Estimated by a model fitted to DFT

{"compound": "HfZrO4", "space_group": "Pc", "system": "S on O's site next to Si on O's site, an ordered alloy", "method": "ML-HSE06", "binding energy of the pair in charge state +2 [eV]": 1.44}
{"compound": "4H-SiC", "space_group": "P63mc", "system": "complex of F in place of one Si atom and S in place of one C atom", "method": "ML-HSE06", "defect-pair binding energy for F_Si(0) + S_C(+2) → F_Si–S_C(+2) [eV]": 2.14}
{"compound": "β-Si3N4", "space_group": "P63/m", "system": "nearest-neighbor pair of Zr on the Si site and a La atom occupying a Si site", "method": "estimated HSE06", "binding energy, neutral complex from neutral partners [eV]": 0.36}
{"compound": "low quartz (SiO2)", "system": "nearest-neighbor pair of a nitrogen interstitial and carbon on the silicon site", "method": "ML-HSE06", "binding energy (attraction positive) for C_Si(0) + N_i(+1) → C_Si–N_i(+1) [eV]": 1.87}
{"compound": "m-HfO2", "system": "Ba substituting for Hf paired with the Mn_i defect at nearest-neighbour distance", "method": "estimated HSE06", "defect-pair binding energy for Ba_Hf(-2) + Mn_i(+1) → Ba_Hf–Mn_i(-1) [eV]": 0.96}
{"compound": "alpha-Al2O3", "space_group": "R-3c", "system": "single I atom replacing O directly beside Ge on the Al sublattice", "method": "ML-estimated HSE06", "binding energy associated with Ge_Al(-1) + I_O(+1) → Ge_Al–I_O(0) [eV]": 1.23}
{"compound": "w-AlN", "system": "Ag on Al's site next to In on Al's site", "method": "ML-predicted HSE06", "binding energy when E_F lies at the conduction band's bottom [eV]": -0.03}
{"compound": "wurtzite GaN", "space_group": "P63mc", "system": "Nb on Ga's site next to interstitial Ni", "method": "estimated HSE06", "binding energy (positive if they attract) (between neutral defects) [eV]": 0.54}
{"compound": "bulk hexagonal BN", "system": "complex of Ag on the B site and substitutional Mo on the B sublattice", "method": "estimated HSE06", "E_B (neutral) [eV]": 3.98}
{"compound": "rutile GeO2", "system": "Sn on Ge's site next to interstitial Cr", "method": "ML-estimated HSE06", "binding energy (positive if they attract) (Sn_Ge(0) + Cr_i(+1) → Sn_Ge–Cr_i(+1)) [eV]": 0.07}
{"compound": "diamond", "system": "As on C's site next to interstitial Li", "method": "ML-estimated HSE06", "binding energy associated with As_C(+1) + Li_i(+1) → As_C–Li_i(+2) [eV]": -1}
{"compound": "monoclinic ZrO2", "system": "Ca on Zr's site next to interstitial Cr", "method": "ML-HSE06", "complex binding energy, Ca_Zr(-2) + Cr_i(+3) → Ca_Zr–Cr_i(+1) [eV]": 1.83}
{"compound": "SiGe, ordered as zinc blende (the real alloy is random)", "system": "H at an interstitial site immediately neighbouring one Sb atom in place of a host Si atom", "method": "ML-predicted HSE06", "stabilization energy of the pair in Sb_Si(+1) + H_i(+1) → Sb_Si–H_i(+2) [eV]": -0.32}
{"compound": "zinc-blende CdTe", "system": "substitutional Al on the Cd site adjacent to substitutional Zn on the Cd site", "method": "ML-estimated HSE06", "equilibrium binding energy at mid-gap [eV]": 0.06}
{"compound": "β-Ga2O3", "system": "vacancy of Ga next to interstitial F", "method": "ML-estimated HSE06", "Fermi-level-dependent binding energy at the conduction band's bottom [eV]": -0.46}
{"compound": "sinoite (Si2N2O)", "system": "Mo on Si's site next to interstitial C", "method": "ML-predicted HSE06", "charge-neutral pair binding energy [eV]": 1.34}